Machine-learning estimates, not calculations

When an I-4 Ni3P(100)/P63/mmc SrCuAs(10-10) junction is calculated with ML-estimated r2SCAN+rVV10 (remark: this method failed a lab check: work of separation), the W_sep is 2.06 J/m².